According to ML-r2SCAN+rVV10, amorphous Te-Sb-Se (27 at.% Sb and 18 at.% Se, balance Te) (remark: a learned potential made the glass) has a density of 5.7 g/cm^3.

At the ML-r²SCAN level, a NbFeNiAl(100) slab (F4̄3m) shows a surface energy σ of 2.9 J m⁻².

At the ML-r2SCAN+rVV10 level, Cu2HgGeSb2Se2 (C2) shows a predicted electronic band gap of 0.0 eV.

According to ML-DD-RSH-CAM, N_Te in TeO₂ (tellurium(IV) oxide) (C2/c) (remark: further charges may be stable) has a (0/1+) donor level above the valence band of 0.9 eV.

According to ML-r²SCAN, amorphous Mn54Si46 oxide (remark: a learned potential made the glass) has a zero-frequency dielectric constant of 8.

At the ML model of a dielectric-dependent hybrid + SOC level, the β-Al₁.₂₅In₀.₂₅Ga₀.₅O₃–β-Al₀.₅In₀.₂₅Ga₁.₂₅O₃ heterointerface, (2̄01) orientation, at the in-plane lattice constant of β-Ga₂O₃ (remark: this method failed a lab check) shows a conduction band step from β-Al₁.₂₅In₀.₂₅Ga₀.₅O₃ to β-Al₀.₅In₀.₂₅Ga₁.₂₅O₃ of -0.5 eV.

According to ML-r2SCAN+rVV10, amorphous silicon yttrium germanium oxide (Y/(Si+Y+Ge) = 0.23, Ge/(Si+Y+Ge) = 0.11) (remark: a learned potential made the glass) has an E-modulus of 72 GPa.

According to ML-HSE, Sb on Y's site in Y2ZnSe4 (P63mc) (remark: further charges may be stable) has a (1-/0) acceptor level above the valence band of 1.9 eV.

According to ML-r²SCAN, Ru₃O₈ (Pmma) has a B0 of 193 GPa.

At the ML-r²SCAN level, Mn₂Ga₆Cu₅P₂ (P4mm) shows a mean linear CTE at 300 K of 18 10⁻⁶/K.

According to ML-r2SCAN with hybrid band edges, an a-Nb₀.₈La₀.₂O₂.₃/Ga₂AsSb gate stack (remark: a learned potential made the glass; this method failed a lab check) has a conduction band step from Ga₂AsSb to Nb₀.₈La₀.₂O₂.₃ of 1.3 eV.

At the ML-r²SCAN level, a-SiO₂/a-HfO₂ (oxide layer: 75% Yb + 25% Sm) (remark: a learned potential made the glass; this method failed a lab check; the HfO2 is largely crystalline) shows a gate threshold voltage shift of -0.32 V.

According to ML-r2SCAN+rVV10, hexagonal Cd(0001) covered by cubic LaRu₂(100) (remark: this method failed a lab check) has a work per unit area to separate the interface into two free surfaces of 2.3 J m⁻².

According to ML-r²SCAN, V_Se[0] in CaLaAgSe₂S (Pnma) (Se-rich) has a ΔEf of 2.8 eV.

At the ML-r2SCAN with HSE06's shift level, amorphous Ti62Al25B13 oxide (remark: a learned potential made the glass; this method failed a lab check) shows a predicted Tauc gap energy ET of 4.1 eV.

According to ML-r2SCAN, without spin-orbit coupling, averaged at 300 K, over all directions, GeCdTe₂ (I4̄2d) has a direction-averaged hole mass of 0.5 mₑ.

According to ML-HSE, PbNiMnF₆ (R3) has a formation energy per atom of -2.5 eV atom⁻¹.

At the ML-HSE level, Al5As4P (I-4) shows a predicted electronic band gap of 2.1 eV.

At the ML-r2SCAN+rVV10 level, Rb6Mg14Zn2Pb3S22 (C2/c) shows an effective mass of electrons of 1.0 mₑ.

According to ML-r²SCAN, ZrNiGe₂ (Cmcm) has a formation energy per atom of -0.5 eV atom⁻¹.

According to ML-r2SCAN+rVV10 with HSE06 band edges, a cubic HfO₂(111)/monoclinic InTaO₄(010) stack has a valence band step from InTaO₄ to HfO₂ of 0.6 eV.

According to ML-r2SCAN with HSE06 band edges, substitutional vanadium on the Ge site in Sr₃GeO (Pm3̄m) (remark: further charges may be stable) has a (0/1+) donor level above the valence band of 0.0 eV.

According to ML-r2SCAN+rVV10 with HSE06 band edges, a Cu₃Au(111)/thortveitite-type Y₂Si₂O₇(110) stack has a Schottky barrier to the conduction band of 2.7 eV.

At the ML-r2SCAN+rVV10 level, V_Zn[0] in CuZnGaTe₃ (Cm) (Zn-rich) shows a ΔEf of 1.0 eV.

According to ML-r2SCAN+U, V_O[0] in NaLi₂MnO₄ (Pmn2₁) (O-rich) has a ΔEf of 3.3 eV.

According to ML-r²SCAN, LaCuGa (P6₃/mmc) has an electrical resistivity at 300 K of 77 μΩ-cm.

According to ML-r2SCAN+rVV10 with HSE06 band edges, the bcc Na(110)/tetragonal Ca₄Sb₂O(001) interface (remark: this method failed a lab check) has a Schottky barrier to the conduction band of 0.1 eV.

At the ML model of the study of a defect (r2SCAN, against HSE06's band edges, with one trapped carrier's self-interaction removed) level, Fe on Ta's site in Li8TaNb7O24 (R3) (remark: further charges may be stable) shows a defect formation energy for a midgap Fermi level, minimized over the allowed atomic chemical potentials of 0.9 eV.

At the ML-r2SCAN+U level, the (100) surface of BiMnGeO5 (C2/c) (from the bulk band edges) shows an ionization potential of 6.2 eV.

At the ML-r²SCAN level, amorphous Co44Fe30B26 (remark: a learned potential made the glass; the modulus is about 15% above a fully relaxed glass's) shows an E-modulus of 194 GPa.

According to ML-r2SCAN with HSE06's shift, amorphous Se-Nb-As (15 at.% Nb and 15 at.% As, balance Se) (remark: a learned potential made the glass; this method failed a lab check) has a predicted Tauc gap energy ET of 1.4 eV.

According to ML-r²SCAN, Sr₂₄AuMo₇O₄₈ (P1̄) has a predicted electronic band gap of 0.4 eV.